ML-r2SCAN+rVV10 with HSE06 band edges predicts that the In_P defect in Ba3In2P4 (Pnnm) (remark: further charges may be stable) has a charge-state transition level (0/-) referenced to the VBM of 0.7 eV. ML-HSE06 predicts that the N_O defect in PtP2O6 (Pmna) (remark: further charges may be stable) has a charge-state transition level (0/-) referenced to the VBM of 1.2 eV.